1. CsErCdSe3 (Cmcm): ML-r²SCAN and r²SCAN+rVV10 optical dielectric constant 5.13